Rough figures, taken from calculations and perturbed at random

monoclinic HfO2 (P21/c), Nb on Hf's site next to S on O's site / approximate HSE (remark: Nb_Hf–S_O(+7) may not be converged; a level of Nb_Hf–S_O may be missing) / (+7/+5) level relative to the valence band maximum: 0.48 eV
monoclinic zirconium(IV) oxide (P21/c), niobium-hydrogen pair (Nb_Zr–H_i) / approximate HSE / (+1/0) level relative to the valence band maximum: 3.75 eV